Estimated by a model fitted to DFT

Calculations on lanthanum replacing a zirconium atom next to a hafnium vacancy in HfZrO4 in Pc (an ordered alloy) with surrogate HSE06 yield a pair binding energy for a Fermi level at the host's own trapped hole's level of 1.51 eV.
With ML-estimated HSE06, we obtain for the nearest-neighbour configuration of La at a site normally held by Hf and As at a site normally held by O in monoclinic HfO2 in P21/c a binding energy (positive if they attract) (Fermi level at mid-gap) of -0.03 eV.
With ML-estimated HSE06, we obtain for the nearest-neighbour pair of interstitial F and C at an interstitial site in wurtzite GaN (remark: shallow levels aren't counted) a position of the +2/+1 level above the VBM of 0.21 eV.
Calculations on C at a site normally held by Ga adjacent to a single Al atom replacing In in CuAu-I ordered InGaAs2 (an ordered alloy) with surrogate HSE06 yield a neutral complex dissociation energy of -0.06 eV.
With estimated HSE06, we obtain for the 1NN complex of one Cu atom in an interstitial position with the Cl_O substitutional defect in alpha-Al2O3 an equilibrium binding energy at the valence band's top of -0.77 eV.
With ML-estimated HSE06 hybrid DFT, we obtain for a vanadium interstitial defect adjacent to Si incorporated on the Ga sublattice in beta-Ga₂O₃ a binding energy of the complex (Fermi level at the host's own trapped hole's level, isolated defects minus complex) of -0.9 eV.
Calculations on the first-neighbour pair formed by the P-on-Ge substitution and substitutional Cl on the Ge site in diamond-cubic Ge with ML-HSE06 yield a neutral-state association energy of 1.32 eV.
With ML-estimated r2SCAN, we obtain for Si-site Na with an adjacent Si vacancy with charge +1 in SiC (3C) a migration energy of 5.45 eV.
With surrogate HSE06, we obtain for Cl on P's site next to interstitial Na in cubic InP in F-43m a binding energy (positive if they attract) (Cl_P(+2) + Na_i(+1) → Cl_P–Na_i(+3)) of -0.65 eV.
Calculations on Zr replacing a Si atom next to interstitial Cr in β-Si3N4 with estimated HSE06 yield an energy gain upon Zr_Si(0) + Cr_i(0) → Zr_Si–Cr_i(0) of 0.95 eV.
With surrogate HSE06, we obtain for a nearest-neighbor pair of Zr on the B site and O at a N site in BN in F-43m a binding energy for E_F pinned at mid-gap of -0.19 eV.
With ML-estimated HSE06, we obtain for the Sn_Zr-Li_i complex in monoclinic ZrO2 an energy lowering upon pairing, Sn_Zr(0) + Li_i(+1) → Sn_Zr–Li_i(+1) of 0.22 eV.
Calculations on the +2 state of mobile interstitial Be in SnO in P4/nmm (tetragonal) with estimated r2SCAN yield a migration enthalpy of 0.74 eV.
With surrogate HSE06, we obtain for Y on Sc's site next to a vacancy of Sc in cubic Sc2O3 (remark: shallow levels aren't counted) a 0/-3 charge-state transition energy above the VBM of 1.81 eV.
With estimated HSE06, we obtain for an extra K atom between lattice sites and a single Ni atom replacing Si side by side in orthorhombic Si2N2O a fixed-charge binding energy (q = -3) of 0.9 eV.
With ML-predicted HSE06, we obtain for Al at a Ti site next to Sb in place of one Ti atom in anatase TiO2 in I41/amd a neutral binding energy of 3.07 eV.
With estimated HSE06, we obtain for a nearest-neighbor pair of an O atom occupying a Ga site and a Be atom occupying a Zn site in crystalline InGaZnO4, with Ga and Zn ordered in rows (remark: shallow levels aren't counted) a +3/+2 thermodynamic level below the CBM of 2.96 eV.
Calculations on a single Mg atom replacing Zr directly beside the Y-on-Zr substitution in zircon-type ZrSiO4 with ML-estimated HSE06 yield a complex binding energy for total charge +1 of 0.63 eV.
Calculations on chromium migration by the interstitial mechanism in Si in Fd-3m (diamond-cubic, charge 0) with ML-predicted r2SCAN yield an activation energy for migration of 0.95 eV.
With ML-estimated HSE06, we obtain for a nearest-neighbor pair of Y substituting for Si and substitutional Hf on the Si sublattice in α-quartz SiO2 (remark: shallow levels aren't counted) a transition level below conduction band (0/-1) of 5.34 eV.
Calculations on the 1NN complex of Ba on the Mo sublattice with H at an interstitial site in molybdenite (MoS2) in P63/mmc with ML-estimated HSE06 yield a binding energy (positive if they attract) (Fermi level at the valence band's top) of 0.89 eV.
With estimated HSE06, we obtain for a missing Y atom beside P at an O site in cubic Y2O3 in Ia-3 (remark: shallow levels aren't counted) a 0/-1 charge-state transition energy above the VBM of 3.47 eV.
With ML-predicted HSE06, we obtain for O-site S with an adjacent O vacancy with charge 0 in wurtzite BeO a kinetic barrier to long-range diffusion of 5.26 eV.
With ML-predicted r2SCAN, we obtain for Fe interstitial with charge +1 in MgO in Fm-3m (rock-salt) a diffusion barrier of 0.29 eV.